Surrogate-model predictions

- La(111) on NaTaO3(120) (orthorhombic perovskite structure): ML-estimated r2SCAN+rVV10 (remark: this method failed a lab check: a work of adhesion's change between two substrates) separation work 1.71 J/m^2
- I41/amd Sn(101) on Im-3m Mo(100): ML-estimated r2SCAN+rVV10 ideal work of separation (W_sep) 3.92 J/m^2
- P4/mbm Nb3B2(110) on Pnnm In4Te3(010): ML-estimated r2SCAN+rVV10 (remark: this method failed a lab check: work of separation) ideal work of separation (W_sep) 1.82 J/m^2
- ε-Ni3N(10-11)/cubic LaMg2(110): ML-estimated r2SCAN+rVV10 ideal work of separation (W_sep) 3.57 J/m^2
- hexagonal WN(0001)/hexagonal VB2(10-11): ML-estimated r2SCAN+rVV10 ideal work of separation (W_sep) 5.45 J/m^2
- P4/nmm LaOF(100) on Pmc21 AlInN2(100) [wurtzite (11-20)]: ML-estimated r2SCAN+rVV10 ideal work of separation (W_sep) 1.53 J/m^2
- hexagonal HfB2(10-11)/hexagonal Mg(0001): ML-estimated r2SCAN+rVV10 ideal work of separation (W_sep) 2.31 J/m^2
- C49 HfGe2(001)/orthorhombic CaTi2O4(001): ML-estimated r2SCAN+rVV10 ideal work of separation (W_sep) 1.31 J/m^2
- trigonal HfTe2(0001)/bct In(101): ML-estimated r2SCAN+rVV10 ideal work of separation (W_sep) 0.46 J/m^2
- Fm-3m Pb(100) on R-3c IrF3(10-14): ML-estimated r2SCAN+rVV10 (remark: this method failed a lab check: work of separation) ideal work of separation (W_sep) 2.44 J/m^2
- hexagonal Zr5Ge3(0001)/hexagonal BaAgP(0001): ML-estimated r2SCAN+rVV10 (remark: this method failed a lab check: work of separation) ideal work of separation (W_sep) 1.93 J/m^2
- cubic SrTiO3(110)/cubic HgF2(110): ML-estimated r2SCAN+rVV10 ideal work of separation (W_sep) 2.24 J/m^2